ML-r2SCAN+rVV10 with HSE06 band edges predicts that YB12(110) deposited on Ag2SO4(011) (remark: this method failed a lab check) has an electron barrier of 0.78 eV.